Estimates, from a fitted model

For each compound: ML-estimated forbidden gap [eV]; ML-estimated melting point [K]; ML-estimated compression modulus [GPa]; ML-estimated thermal conductivity [W/(cm K)]
SrTa2P2O11, 4.05 1700 71 0.0246
CsSn0.41Ge0.59Br3 (space group R3m), 2.13 710 16 0.00418
AlBa2BiS5 (space group Cmc21, no. 36), 2.28 1400 45 0.0059
Ge0.05Pb0.95Se0.98S0.02, 0.25 1300 51 0.0131
CsYSi2Se6 (space group P21/c), 2.39 1200 20 0.0074
Pb2Se8Sr3Tl2, 1.15 1100 34 0.0053
Bi2Ca2F7H3, 3.45 760 43 0.0156
C4RbS4Tl, 2.60 670 15 0.0109
Li0.5Zn0.5Ge1.86Ga0.14N3, 3.42 1700 150 0.124
Gd0.1Cr0.9SbSe3, 0.70 1100 42 0.0086
CrEr6Ge2S14, 1.69 1600 74 0.0110
TlP (thallium phosphide) (space group Cmcm, no. 63), 0.47 770 44 0.0454
Li0.25K0.75BeP, 2.08 1400 42 0.074
Al2CdO9Sr2Te, 4.09 1800 120 0.0153
MnVBi0.99In0.01O5, 1.83 1300 53 0.0172
Rb0.25Na0.75NdP4O12, 7.32 1200 59 0.0173
Ag3F0.75H0.25Se, 1.10 860 56 0.00307
La3Ag0.3772Li0.4428SnS7, 2.31 1500 58 0.0090
CsLi0.28W1.72O6, 3.53 1200 63 0.0152
Cl3EuRb, 3.05 1000 23 0.0108
Be2SiO2.8S1.2, 6.25 1800 140 0.130
Te0.9S0.1, 0.54 650 20 0.0125
KSbTe2, 0.50 910 24 0.0080
Pb2S4Sn, 1.21 950 30 0.0079
BeCrO4 (beryllium chromate), 2.39 1100 37 0.080
Mg0.05Zn0.95Se, 2.74 1700 63 0.074
Ge2K2MnSe6, 1.89 890 22 0.0095
Sn0.98Ti0.02O, 1.20 1200 33 0.0446
O3PdTm, 1.29 1800 180 0.0446
CsO12Si2Ta3, 4.36 1800 110 0.0286
AgBi0.96Ga0.04S2, 1.04 1000 51 0.00340
BaErNaS3, 3.53 1700 49 0.0178